GdGa4(031) surface (Imma, No. 74) by ML-r2SCAN → E_vac − E_F 4.06 eV
Na2Mg3Si2(11-20) surface (R-3m, No. 166) by ML-r2SCAN → E_vac − E_F 3.21 eV
TiNbRu2(110) surface (Fm-3m, No. 225) by ML-r2SCAN → E_vac − E_F 4.46 eV
Al3SnAs6(110) surface (Cmc21, No. 36) by ML-r2SCAN+rVV10 → E_vac − E_F 4.85 eV